CsTe3O8 (No. 62) by ML-HSE06, on the structure from r2SCAN+U => optical permittivity ε_opt 3.94
Pr3Ge2O6F5 (C2/m) by ML-HSE06 => optical permittivity ε_opt 3.05
CaMg2CuO4 (No. 2) by ML-r2SCANh => optical permittivity ε_opt 3.81
NaFePO4 (No. 33) by ML-r2SCAN+U and HSE06 => optical permittivity ε_opt 2.57
CaAu2SnS4 (No. 23) by ML-r2SCAN and r2SCAN+rVV10 => optical permittivity ε_opt 6.18
Au3AlO6 (P-1) by ML-r2SCAN => optical permittivity ε_opt 6.17
MgCdTeS (No. 166) by ML-r2SCAN and r2SCAN+rVV10 => optical permittivity ε_opt 6.23
Si2CN3 (C2/m) by ML-r2SCANh => optical permittivity ε_opt 3.82
Ra3ZnO4 (R-3c) by ML-r2SCAN => optical permittivity ε_opt 4.07
C4H8N2O4 (No. 61) by ML-r2SCAN => electronic part of the relative permittivity at the r²SCAN level 2.49
La3FeO6 (No. 10) by ML-r2SCAN => optical permittivity ε_opt 4.47
K2LaScTe2Se2 (No. 2) by ML-r2SCAN and r2SCAN+rVV10 => optical permittivity ε_opt 5.83